Estimates for ideal, clean interfaces

{"compound": "Hf(0001) [P6₃/mmc]/AgBr(111) [Fm3̄m] stack", "method": "surrogate r²SCAN+rVV10", "remark": "this method failed a lab check: work of separation", "work of separation [J/m²]": 2.17}
{"compound": "PdCoO₂(011̄5) [R3̄m]/ZrMo₂(111) [Fd3̄m] stack", "method": "surrogate r²SCAN+rVV10", "work of separation [J/m²]": 4.64}
{"compound": "Cmcm ScGe(111) on P63/mmc C(0001)", "method": "surrogate r²SCAN+rVV10", "work of separation [J/m²]": 0.31}
{"compound": "TbZn(110) [Pm3̄m]/KI(100) [Fm3̄m] stack", "method": "surrogate r²SCAN+rVV10", "remark": "this method failed a lab check: work of separation", "work of separation [J/m²]": 0.5}